Estimated by a model fitted to DFT

Compound  Symmetry  System  Theory  Remark  Result
alpha-Al2O3  R-3c  O interstitial beside a Li interstitial  estimated HSE06  -  energy lowering upon pairing, Li_i(+1) + O_i(-2) → Li_i–O_i(-1) 1.45 eV
zircon-type hafnium(IV) silicate  -  complex of F in an interstitial position and vanadium in an interstitial position  ML-estimated DFT-HSE06  shallow levels aren't counted  charge-state transition level (3+/2+) referenced to the VBM 0.03 eV